# Surrogate-model predictions for known or invented materials

| crystal | space group | method | energy of formation [eV/atom] |
|---|---|---|---|
| BaLaNaS3 | Cmcm | ML-r²SCAN+rVV10 | -2.23 |
| YErO3 | P3m1 | ML-r²SCAN | -3.86 |
| Na3YZr6C2Br4Cl18 | C2/m | ML-r²SCAN | -1.99 |
| Y6Bi5Pt | C2/m | ML-r²SCAN+rVV10 | -1.10 |
| NbFe2Ge2 | I4/mmm | ML-r²SCAN | -0.07 |
| Sc2GeSe | Pmmn | ML-r²SCAN+rVV10 | -1.46 |
| BeCu(CN)4 | P42/mcm | ML-r²SCAN | 0.22 |
| Zr2RuO6 | Pmma | ML-r²SCAN | -2.81 |